These calculated values have been blurred a little, so none is exact.

The binding energy (positive if they attract) (between neutral defects) that approximate DFT-HSE06 assigns to the boron–oxygen complex (B_Si–O_N) in sinoite (disilicon dinitride oxide) is about 5.72 eV.
The approximate DFT-HSE06 functional places the binding energy (positive if they attract) (between neutral defects) for the scandium–silicon complex (Sc_Si–Si_C) in 4H-silicon carbide at 1.35 eV.
Entry for Hf on Al's site next to O on N's site in wurtzite AlN (P63mc): approximate DFT-HSE06 binding energy (positive if they attract) (between neutral defects) = about 1.1 eV.
The approximate DFT-HSE06 prediction for the binding energy (positive if they attract) (between neutral defects) of the sulfur–titanium complex (S_O–Ti_Hf) in m-hafnium oxide is 1.06 eV.
The binding energy (positive if they attract) (between neutral defects) for the sulfur–fluorine complex (S_N–F_i) in alpha-gallium nitride (remark: F_i can rearrange into a lower defect), according to approximate DFT-HSE06, is about 3.00 eV.
In this work, the binding energy (positive if they attract) (between neutral defects) for the scandium–copper complex (Sc_Hf–Cu_i) in monoclinic hafnium oxide at the approximate DFT-HSE06 level is 4.62 eV.
For the gallium–zinc complex (Ga_In–Zn_In) in cubic indium oxide, the binding energy (positive if they attract) (between neutral defects) at the approximate DFT-HSE06 level of theory is 0.45 eV.
We consider the fluorine–niobium complex (F_S–Nb_Mo) in molybdenite (molybdenum disulfide) (P63/mmc, #194), for which the approximate DFT-HSE06 binding energy (positive if they attract) (between neutral defects) is 1.6 eV.
For reference, the approximate DFT-HSE06 binding energy (positive if they attract) (between neutral defects) for Ga on In's site next to W on In's site in bixbyite In2O3 (Ia-3) is about -0.83 eV.
Result for the hafnium–hydrogen complex (Hf_Al–H_i) in theta-alumina, approximate DFT-HSE06 level, binding energy (positive if they attract) (between neutral defects): 3.90 eV.
We consider Ti on Zr's site next to interstitial F in monoclinic ZrO2 (P21/c) (remark: the host may rearrange around Ti_Zr–F_i(0); Ti_Zr–F_i can rearrange into a lower defect; the host may rearrange around F_i(0); F_i can rearrange into a lower defect), for which the approximate DFT-HSE06 binding energy (positive if they attract) (between neutral defects) is about 0.1 eV.
When the niobium–phosphorus complex (Nb_Mo–P_S) in molybdenite (molybdenum disulfide) (P63/mmc, #194) is treated with approximate DFT-HSE06, the binding energy (positive if they attract) (between neutral defects) is about -0.33 eV.
Approximate DFT-HSE06 | Be on Ga's site next to interstitial H in CuAu-I ordered InGaAs2 (P-4m2, an ordered alloy) | binding energy (positive if they attract) (between neutral defects) | about 1.58 eV
Checked the approximate DFT-HSE06 binding energy (positive if they attract) (between neutral defects) for the hafnium–zirconium complex (Hf_In–Zr_In) in c-indium oxide and got -0.61 eV.
The approximate DFT-HSE06 binding energy (positive if they attract) (between neutral defects) for the carbon–silicon complex (C_O–Si_In) in c-indium oxide (remark: C_O–Si_In(+3) has rearranged away from the named sites) is about 1.70 eV.
Q: What is the approximate DFT-HSE06 binding energy (positive if they attract) (between neutral defects) for the sulfur–selenium complex (S_Si–Se_Si) in silicon-I? A: 2.16 eV.
